Estimates, from a fitted model

For each compound: ML-estimated band gap [electron volts]; ML-estimated bulk modulus [GPa]; ML-estimated total thermal conductivity [W/(m K)]; ML-estimated enthalpy of formation ΔH_f [eV/atom]; ML-estimated average atomic volume [Å³]
LiBi2SbSe2O10 is 3.48 55 1.0 -1.3 14.47
Ba3Ho1.8In0.2O5Cl2 is 4.85 73 1.5 -3.3 20.0
Ni2Pt3Se2O6F10 is 2.64 39.0 1.7 -1.4 13.32
WO0.01Se1.99 is 1.54 51 29 -0.65 20.2
Ba0.6Sr2.4AlS4Br is 4.02 42.5 0.9 -2.2 25.9
MnZnGe2O4 is 2.51 71 2.3 -1.7 14.32
Ag2MgHf0.1Zr1.9F14 is 2.36 30.0 1.6 -3.1 14.48
Ba4Ta6Mn2Zn6O27 is 3.14 129 1.7 -2.8 12.75